Predictions of a model fitted to DFT for materials that may not exist:

a-SiO₂/(Ti,Zr)O_x/a-HfO₂ (Ti:Zr = 75:25 in the interlayer) / ML-r2SCAN (remark: a learned potential made the glass; this method failed a lab check; the HfO2 is largely crystalline) / V_th shift: -0.066 V
a-SiO₂/(Ba,Na)O_x/a-HfO₂ (Ba:Na = 75:25 in the interlayer) / ML-r2SCAN (remark: a learned potential made the glass; this method failed a lab check; the HfO2 is largely crystalline) / V_th shift: -1.452 V